Crystal & Symmetry & Case & Method & Remark & Result \\
\hline
calcium & P6$_3$/mmc, No. 194 & isolated Sn solute atom & ML-r²SCAN & - & enthalpy of dissolution of the solute from its elemental form -1.50 eV \\
HgZn2O3 & C2/c & - & ML-r2SCANh & without LO-TO splitting & maximum zone-center phonon frequency (no LO-TO splitting) 658 cm⁻¹ \\